A fitted model's guesses.

formula; symmetry; functional; θD [K]
Ca2LaAl2; Immm; ML-r²SCAN; 297